Neural-network predictions for known or invented materials (not first-principles results).

Ru₂P/ZnO(0001) by ML-r2SCAN with HSE06 band edges (remark: this method failed a lab check) → electron barrier -0.2 eV
Ti₃Pd₅/AlGaN₂(0001) by ML-r2SCAN with HSE06 band edges (remark: this method failed a lab check) → electron barrier 1.3 eV
MoP/Ge(001) by ML-r2SCAN with HSE06 band edges (remark: this method failed a lab check) → electron barrier 0.6 eV
ScRh/GaN(000-1) by ML-r2SCAN with HSE06 band edges (remark: this method failed a lab check) → electron barrier 0.8 eV
Ta₅Si₃/ZnO(0001) by ML-r2SCAN with HSE06 band edges (remark: this method failed a lab check) → electron barrier -0.6 eV
Pt₂Ge/ZnTe(001) by ML-r2SCAN with HSE06 band edges (remark: this method failed a lab check) → electron barrier 1.3 eV
RuAl/AlGaN₂(000-1) by ML-r2SCAN with HSE06 band edges (remark: this method failed a lab check) → electron barrier 2.1 eV
Nb3Sn on ZnTe(001) by ML-r2SCAN with HSE06 band edges (remark: this method failed a lab check) → electron barrier 1.4 eV